Estimates, from a fitted model

ML-estimated incompressibility [GPa]
MnRhSi: 146
Ta$_{3.2}$Hf$_{0.8}$Si$_5$: 190
P2Ir4O13: 181
Ge$_{0.8}$Sn$_{0.2}$: 70
MoCo$_4$: 223
NdCuAsO$_{0.98}$F$_{0.02}$: 103
AlS2N: 38.7
GeMo$_5$Ni$_2$: 252
AlIn4O8: 190
YSi$_{12}$Ru$_4$: 174
Y$_3$Al$_2$C: 82
Ga0.94Al0.06Sb: 56
BaNiSi$_2$O$_6$: 82
Sn$_5$Ag$_6$: 67
Cr$_{2.9}$B$_{0.1}$O$_4$: 213
Zn$_{0.9}$Fe$_{0.1}$Se: 62